Neural-network predictions for possibly hypothetical materials (not first-principles results):

ML-r²SCAN with HSE06 band edges run on ScNi2/Si(111), with Hf segregated at the interface (remark: this method failed a lab check) finished: Schottky barrier Φ_n = 0.33 eV
ML-r²SCAN with HSE06 band edges run on CuZn/Si(001) (remark: this method failed a lab check) finished: Schottky barrier Φ_n = 0.54 eV
ML-r²SCAN with HSE06 band edges run on ZrBi/diamond(001) (remark: this method failed a lab check) finished: Schottky barrier Φ_n = 4.08 eV
ML-r²SCAN with HSE06 band edges run on Pt3In/Si(111), with Se segregated at the interface (remark: this method failed a lab check) finished: Schottky barrier Φ_n = 0.52 eV
ML-r²SCAN with HSE06 band edges run on NbPtSi/GaN(000-1) (remark: this method failed a lab check) finished: Schottky barrier Φ_n = 0.73 eV
ML-r²SCAN with HSE06 band edges run on YRh on ZnO(10-10) (remark: this method failed a lab check) finished: Schottky barrier Φ_n = -0.30 eV
ML-r²SCAN with HSE06 band edges run on Rh2Sn/AlGaSb2(001) (remark: this method failed a lab check) finished: Schottky barrier Φ_n = 0.52 eV
ML-r²SCAN with HSE06 band edges run on YS on CdZnTe2(110) (remark: this method failed a lab check) finished: Schottky barrier Φ_n = 0.54 eV
ML-r²SCAN with HSE06 band edges run on Sc3RuC4/O-terminated diamond(110) (remark: this method failed a lab check) finished: Schottky barrier Φ_n = 3.64 eV
ML-r²SCAN with HSE06 band edges run on Nb3In on InGaP2(001) (remark: this method failed a lab check) finished: Schottky barrier Φ_n = 0.77 eV
ML-r²SCAN with HSE06 band edges run on ErAs on O-terminated diamond(001) (remark: this method failed a lab check; 4f levels left out) finished: Schottky barrier Φ_n = 3.67 eV
ML-r²SCAN with HSE06 band edges run on ScCo/SiGe(001) (remark: this method failed a lab check) finished: Schottky barrier Φ_n = 0.33 eV
ML-r²SCAN with HSE06 band edges run on CuAl/AlN(000-1) (remark: this method failed a lab check) finished: Schottky barrier Φ_n = 2.42 eV
ML-r²SCAN with HSE06 band edges run on TiFe/α-Ga2O3(0001) (remark: this method failed a lab check) finished: Schottky barrier Φ_n = -0.01 eV
ML-r²SCAN with HSE06 band edges run on Ca5Au2/Si(111) (remark: this method failed a lab check) finished: Schottky barrier Φ_n = 0.44 eV
ML-r²SCAN with HSE06 band edges run on Zr2Ga/GaAs(110) (remark: this method failed a lab check) finished: Schottky barrier Φ_n = 0.47 eV